Estimates, from a fitted model

For each compound: ML-estimated enthalpy of formation [eV/atom]; ML-estimated total thermal conductivity [W/(m K)]; ML-estimated Young's modulus [GPa]; ML-estimated compression modulus [GPa]; ML-estimated Debye temperature θ_D [K]
scandium triiodide is -1.40, 1.24, 23.5, 13.9, 130
Au0.91Sb0.09 is 0.02, 46.3, 63, 138, 140
Ni3Si4 is -0.39, 44.6, 199, 162, 490
CsPO3 is -2.58, 1.53, 29.8, 23.6, 230
Nd5Mo3 is 0.04, 3.94, 50, 57, 160
P3O4I is -1.33, 2.65, 26.3, 14.6, 220
Y3Pt4 is -1.17, 10.7, 110, 130, 220
Nd3TaBiClO8 is -3.08, 1.10, 129, 112, 330
Nd3AlTe6 is -1.44, 0.72, 57, 46.0, 190
SrRuF6 is -2.81, 1.42, 63, 49.6, 310
Si3Sn is 0.03, 29.5, 114, 79, 410
Hf5Pb3 is -0.36, 5.1, 106, 103, 180
LiIn5Te8 is -0.50, 1.22, 32.0, 24.7, 160
AuSI is 0.01, 1.06, 22.5, 18.1, 120
BaMg(SiO3)2 is -3.32, 2.54, 116, 80, 470
AgGdO2 is -2.42, 4.71, 83, 108, 260